| formula | method | remark | valence offset (film less substrate) [eV] |
|---|---|---|---|
| hexagonal MoSe2(0001)/orthorhombic MgB7(010) | ML-r2SCAN+rVV10 with HSE06 band edges | - | -0.1 |
| cubic AlSb(110)/tetragonal InGaSb2(100) [zincblende (110)] | ML-r2SCAN+rVV10 with HSE06 band edges | - | -0.5 |
| cubic LiF(100)/monoclinic GdTaO4(010) | ML-r2SCAN+rVV10 with HSE06 band edges | 4f levels left out | -1.8 |
| orthorhombic BaCO3(101)/cubic ZnTe(110) | ML-r2SCAN+rVV10 with HSE06 band edges | - | -2.3 |
| Ama2 Sr2GeSe4(010) on I41/amd YVO4(110) | ML-r2SCAN+rVV10 with HSE06 band edges | - | 3.3 |
| monoclinic V2O5(001)/cubic PbSe(100) | ML-r2SCAN+rVV10 with HSE06 band edges | - | -2.6 |
| Fd-3m Gd2Sn2O7(110) on Pm-3m ScF3(110) | ML-r2SCAN+rVV10 with HSE06 band edges | 4f levels left out | 2.8 |
| tetragonal MgAs4(100)/cubic Cu2O(111) | ML-r2SCAN+rVV10 with HSE06 band edges | - | 0.4 |